Ca3Li12As2O11 in C2221, No. 20 | ML-r2SCAN and HSE06 | ε∞: 3.49
LiSrCuO2 in Cm | ML-DFT (r2SCAN) | mh*: 3.5 m0